Neither calculated nor measured, every value below is a machine-learned model's estimate of what the named method would find. Some random noise has been added.

The estimated r2SCAN functional places the minimum segregation energy (interface minus semiconductor interior, at the most favourable site) for Sc0.9Hf0.1O1.55 on Si(001) with one W atom in an interstitial position at the interface (remark: an idealized interface; a learned potential made the glass) at 0.14 eV.
The value we adopt for the estimated r2SCAN relaxed work of separation (cost per unit area of detaching the film, with the impurity on the more favourable face) of Mg(0001) deposited over 10.3 atoms/nm² of Al on MgO(001) (remark: not checked against measurements) is 0.3 J/m2.
For Y(0001) on Ta2C(01-11) with Cl impurities at 1.0e15 cm⁻² between them (remark: this method has passed no lab check, and failed one on pairs that react), the relaxed adhesion energy (work per area to split the interface, minimized over which surface keeps the impurity) at the estimated r²SCAN+rVV10 level of theory is 0.7 J/m2.
For the Ag(111)/HfSi(111) stack with C at 10.4 atoms per nm² between the layers (remark: this method has passed no lab check, and failed one on pairs that react), the work of adhesion (energy per area to part the interface into relaxed surfaces, leaving the impurity where the energy is lower) expected from estimated r²SCAN+rVV10 is about 1.2 J/m2.
